Surrogate-model predictions

bcc Cr(100) covered by hexagonal YCu5(0001) by ML-r²SCAN+rVV10 → work of separation W_sep 2.8 J m⁻²
rhombohedral SnSb2Te4(0001) covered by zinc-blende ZnTe(111)B by ML-r²SCAN+rVV10 → work of separation W_sep 0.3 J m⁻²